Machine-learning estimates, not calculations

{"compound": "Co(0001) on TiO2(001) (brookite structure)", "method": "estimated r²SCAN+rVV10", "remark": "this method failed a lab check: a work of adhesion's change between two substrates", "work of separation [J/m²]": 1.56}
{"compound": "HfB2(0001) (P6/mmm)/DyH2(111) (Fm-3m)", "method": "estimated r²SCAN+rVV10", "work of separation [J/m²]": 3.31}
{"compound": "Fd-3m LiZn(110) on Pm-3m YPd3(100)", "method": "estimated r²SCAN+rVV10", "work of separation [J/m²]": 3.18}
{"compound": "Zr(0001)/W2B(101)", "method": "estimated r²SCAN+rVV10", "remark": "this method has passed no lab check, and failed one on pairs that react", "work of separation [J/m²]": 5.18}
{"compound": "Fe4N(111) (Pm-3m)/LaH2(111) (Fm-3m)", "method": "estimated r²SCAN+rVV10", "work of separation [J/m²]": 2.15}
{"compound": "WC(11-20) (P-6m2)/IrGe(011) (Pnma)", "method": "estimated r²SCAN+rVV10", "work of separation [J/m²]": 3.34}
{"compound": "Ir(001)/rutile-structured TiO2(101)", "method": "estimated r²SCAN+rVV10", "remark": "this method failed a lab check: a work of adhesion's change between two substrates", "work of separation [J/m²]": 2.06}
{"compound": "Y3TaO7(110) (C222_1)/ThS2(001) (Pnma)", "method": "estimated r²SCAN+rVV10", "work of separation [J/m²]": 1.6}
{"compound": "Fm-3m Pd(111) on Pnma PtGe(001)", "method": "estimated r²SCAN+rVV10", "work of separation [J/m²]": 3.32}
{"compound": "Co(0001) on VN(001) (rock salt structure)", "method": "estimated r²SCAN+rVV10", "remark": "this method has passed no lab check, and failed one on pairs that react", "work of separation [J/m²]": 2.88}
{"compound": "ErMg(110) (Pm-3m)/MnO(100) (Fm-3m)", "method": "estimated r²SCAN+rVV10", "remark": "this method failed a lab check: work of separation", "work of separation [J/m²]": 1.93}
{"compound": "Pt2Te3(0001) (R-3m)/Bi2O2S(021) (Pnnm)", "method": "estimated r²SCAN+rVV10", "remark": "this method failed a lab check: work of separation", "work of separation [J/m²]": 0.32}
{"compound": "TbHg(111) (Pm-3m)/MoTe2(0001) (P6_3/mmc)", "method": "estimated r²SCAN+rVV10", "remark": "this method failed a lab check: work of separation", "work of separation [J/m²]": 1.28}
{"compound": "MgAg(111) (Pm-3m)/BaNiF6(11-20) (R-3m)", "method": "estimated r²SCAN+rVV10", "remark": "this method failed a lab check: work of separation", "work of separation [J/m²]": 4.24}
{"compound": "TmTl(110) (Pm-3m)/YNiSb(110) (F-43m)", "method": "estimated r²SCAN+rVV10", "remark": "this method failed a lab check: work of separation", "work of separation [J/m²]": 2.03}
{"compound": "Fm-3m Co2FeAl(110) on Fd-3m LaRu2(100)", "method": "estimated r²SCAN+rVV10", "work of separation [J/m²]": 3.52}
{"compound": "TaC(100) (Fm-3m)/BaSe(100) (Fm-3m)", "method": "estimated r²SCAN+rVV10", "remark": "this method failed a lab check: work of separation", "work of separation [J/m²]": 0.7}
{"compound": "TiSi2(111) (Fddd)/HoMg(100) (Pm-3m)", "method": "estimated r²SCAN+rVV10", "work of separation [J/m²]": 2.97}
{"compound": "Pm-3m ZrIr3(100) on I41/amd WB(112)", "method": "estimated r²SCAN+rVV10", "work of separation [J/m²]": 5.23}
{"compound": "CaMg2As2(0001) (P-3m1)/Pd3P2S8(0001) (P-3m1)", "method": "estimated r²SCAN+rVV10", "work of separation [J/m²]": 0.25}
{"compound": "Au(001) on In2O3(01−12) (corundum structure)", "method": "estimated r²SCAN+rVV10", "remark": "this method failed a lab check: a work of adhesion's change between two substrates", "work of separation [J/m²]": 1.31}
{"compound": "HfMo2(100) (Fd-3m)/Ta2Se(001) (P4/nmm)", "method": "estimated r²SCAN+rVV10", "work of separation [J/m²]": 1.88}
{"compound": "GeSe(100) (Pnma)/Al4C3(0001) (R-3m)", "method": "estimated r²SCAN+rVV10", "work of separation [J/m²]": 0.58}
{"compound": "NiSb2(010) (Pnnm)/Ca2ZnN2(001) (I4/mmm)", "method": "estimated r²SCAN+rVV10", "remark": "this method failed a lab check: work of separation", "work of separation [J/m²]": 0.72}